Machine-learning estimates, not calculations

surrogate HSE06 run on 4H-SiC (P63mc), Se on C's site next to Sr on C's site finished: pair binding energy ((Se_C–Sr_C)^{2+} formed from Se_C^{2+} + Sr_C^{0}, isolated defects minus complex) = 0.71 eV
ML-estimated HSE06 run on low quartz (SiO2), C–Te defect pair (C_Si–Te_O) finished: pair binding energy (neutral defects, isolated defects minus complex) = 1.73 eV
surrogate HSE06 run on monoclinic HfO2, Zr–H defect pair (Zr_Hf–H_i) finished: pair binding energy ((Zr_Hf–H_i)^{-} formed from Zr_Hf^{0} + H_i^{-}, isolated defects minus complex) = 0.11 eV
surrogate HSE06 run on wurtzite GaN (P6_3mc), F–P defect pair (F_N–P_Ga) finished: pair binding energy (neutral defects, isolated defects minus complex) = 1.6 eV